formula	space group	system	theory	remark	result
Bi$_{2}$PdB$_{8}$N$_{8}$	#166	-	ML-r²SCAN, from the Fermi surface	-	⟨ω$_{p}$⟩ 3.93 eV
Pnma ThSe2(001) on R-3m Bi2Te2S(0001)	-	-	ML-r²SCAN+rVV10 with HSE06 band edges	-	hole barrier from ThSe$_{2}$ into Bi$_{2}$Te$_{2}$S 0.58 eV
Al(NH$_{3}$)$_{2}$Cl$_{3}$	#12	-	ML-r²SCAN+rVV10	-	hole effective mass m$_{h}$* 2.54 m0
KNa$_{4}$Ca$_{4}$(TaO$_{4}$)$_{4}$F	#1	-	ML-r²SCAN, quasi-harmonic to first order	-	α$_{V}$/3 at 300 K (r2SCAN) 13.8 ppm/°C
lead(001) on a rhombohedral trifluoride-structured aluminum fluoride (01−12) substrate	-	-	ML-r²SCAN+rVV10 with HSE06 band edges	-	Schottky barrier to the conduction band 1.42 eV
(Na,Ta)O$_{x}$-inserted amorphous SiO$_{2}$/HfO$_{2}$ (inserted cations: 50% Na, 50% Ta)	-	-	ML-r2SCAN	a learned potential made the glass; this method failed a lab check; the HfO2 is largely crystalline	threshold voltage shift -0.982 V
amorphous B$_{2}$O$_{3}$-Ta$_{2}$O$_{5}$-HfO$_{2}$ (molar ratio 52.6:22.8:24.6)	-	-	ML-r²SCAN+rVV10	a learned potential made the glass	formation energy relative to the pure elements -2.82 eV atom⁻¹
lithium zinc aluminum selenide LiZn$_{2}$AlSe$_{4}$	#121	-	ML-r2SCAN	-	electron band mass 0.201 m0
titanium tin nitride Ti$_{6}$SnN$_{3}$	#194	(10-10) slab	ML-r2SCAN	-	surface energy 1.77 J/m^2
strontium indium aluminum oxide SrInAlO$_{4}$	#62	(100) slab	ML-r²SCAN+rVV10	-	valence band maximum below the vacuum level 4.19 eV
amorphous As88Y12 oxynitride with 38% N	-	-	ML-r2SCAN	a learned potential made the glass	energy of formation (E$_{form}$) -1.41 eV atom⁻¹
BL TaFe$_{2}$Te$_{2}$	-	-	ML-r²SCAN+rVV10	this method failed a lab check	ideal work of separation 0.370 J/m^2